Approximate values from a learned model (not calculations)

crystal & space group & theory & remark & predicted energy band gap [eV] \\
\hline
orthorhombic Ca6As3At2Br & P212121 & ML-r²SCAN+rVV10 & - & 1.93 \\
rhombohedral P4S10 (phosphorus(V) sulfide) & R3 & ML-r²SCAN+rVV10 & - & 2.65 \\
hexagonal ordered RhGa0.5Al0.5 & P-6c2 & ML-r²SCAN & - & 0.00 \\
trigonal LaAlSi2 & P3m1 & ML-r²SCAN & - & 0.00 \\
rhombohedral Zn8B4BrN8Cl3 & R-3m & ML-r²SCAN & - & 2.79 \\
Rb2HgBr4 & Pnma & ML-r²SCAN & - & 2.89 \\
monoclinic Pd8BeSe2 & C2 & ML-r²SCAN & - & 0.00 \\
tetragonal Sc2MgRh2 & P4/mbm & ML-r²SCAN & - & 0.00 \\
Cr7CoSi8Bi8 & P1 & ML-r²SCAN+rVV10 & - & 0.00 \\
tetragonal Ca2HgBi & P4/mmm & ML-r²SCAN+rVV10 & - & 0.00 \\
orthorhombic Li5Zn2Sn3Nd5Te15 & Imm2 & ML-r²SCAN & 4f levels left out & 0.73 \\
K2Rb4Ba2SnCl12 & Cmmm & ML-r²SCAN+rVV10 & - & 4.07 \\
orthorhombic K11Ga26Sb2As20 & Pnma & ML-r²SCAN+rVV10 & - & 0.00 \\
cubic Pt2NbY & Fm-3m & ML-r²SCAN & - & 0.00 \\
tetragonal Ni2RuInB & P4/mmm & ML-r²SCAN & - & 0.00 \\
orthorhombic In2Po9Cl8 & P21212 & ML-r²SCAN+rVV10 & - & 0.96 \\
AlNbMn & P4/nmm & ML-r²SCAN & - & 0.00 \\
monoclinic Y5HfSi3Se3 & Cm & ML-r²SCAN & - & 0.00 \\
tetragonal La3Mg9Zr6Ir7Au & I4/mmm & ML-r²SCAN & - & 0.00 \\
monoclinic Ba2Pd2Ga3Ge & Cm & ML-r²SCAN & - & 0.00 \\
LaAgZn11 & C2/m & ML-r²SCAN & - & 0.00 \\
Mg6Sc3AgPd6 & P4/mmm & ML-r²SCAN & - & 0.00 \\
trigonal Sc3Os2Au2B2 & P-3m1 & ML-r²SCAN & - & 0.00 \\
tetragonal MgPd6Te & P4/mmm & ML-r²SCAN & - & 0.00 \\